Mg2Be5N5 (P63/mmc)
functional: ML-r2SCAN meta-GGA
universal elastic anisotropy index: 0.212

Eu3Zn2Sb3O14 (R-3m)
functional: ML-r2SCAN meta-GGA
universal elastic anisotropy index: 0.033

LaHfB4 (P6/mmm)
functional: ML-r2SCAN meta-GGA
universal elastic anisotropy index: 0.123

Zn3O5H (Pc)
functional: ML-r²SCAN+U
universal elastic anisotropy index: 0.63

AuCo2MnC (P4/mmm)
functional: ML-r2SCAN meta-GGA
universal elastic anisotropy index: 0.46

Mg4AgIn5 (P4/mmm)
functional: ML-r2SCAN meta-GGA
universal elastic anisotropy index: 0.50

Pd4Al (P213)
functional: ML-r2SCAN meta-GGA
universal elastic anisotropy index: 0.38

Ba2Be2O(BO3)2 (P-6c2)
functional: ML-r2SCAN meta-GGA
universal elastic anisotropy index: 1.73

Nb24Al3Zn2Sn3 (Pmmm)
functional: ML-r2SCAN meta-GGA
universal elastic anisotropy index: 0.68

SrGe2O5 (Cmce)
functional: ML-r2SCAN meta-GGA
universal elastic anisotropy index: 1.91

LaMgNiIn3 (Pmma)
functional: ML-r2SCAN meta-GGA
universal elastic anisotropy index: 0.38

GaMo3 (Cm)
functional: ML-r2SCAN meta-GGA
universal elastic anisotropy index: 0.176

V13Mn2 (P-1)
functional: ML-r2SCAN meta-GGA
universal elastic anisotropy index: 1.51

AlPt4 (Pcca)
functional: ML-r2SCAN meta-GGA
universal elastic anisotropy index: 0.40

Li2MnI4 (P2/m)
functional: ML-r²SCAN+U
universal elastic anisotropy index: 0.60

Y5CuSi2Pb (P-62m)
functional: ML-r2SCAN meta-GGA
universal elastic anisotropy index: 0.37

MgPd2Sn (I4/mmm)
functional: ML-r2SCAN meta-GGA
universal elastic anisotropy index: 1.98

ZnO2 (P42/mnm)
functional: ML-r2SCAN meta-GGA
universal elastic anisotropy index: 0.91

Zr5AgSc4 (P4/mmm)
functional: ML-r2SCAN meta-GGA
universal elastic anisotropy index: 0.70

La5Zn5Cr3Bi2N5 (P4/mmm)
functional: ML-r2SCAN meta-GGA
universal elastic anisotropy index: 0.237

Sc4IrIn12 (Im-3m)
functional: ML-r2SCAN meta-GGA
universal elastic anisotropy index: 0.069

La4MgZn (P4/mmm)
functional: ML-r2SCAN meta-GGA
universal elastic anisotropy index: 1.27

CoRh2Ge4 (C2/m)
functional: ML-r2SCAN meta-GGA
universal elastic anisotropy index: 1.45

LaBMoO6 (P312)
functional: ML-r2SCAN meta-GGA
universal elastic anisotropy index: 1.72